Q: What does ML-DFT-r2SCAN give for In3NF6 [Pbcm]?
A: The hole density of states mass is 6.6 m_e.

Task: estimate the ML-DFT-r2SCAN result for K2Lu2Si3S10 [Fdd2].
Answer: hole density of states mass 5.1 m_e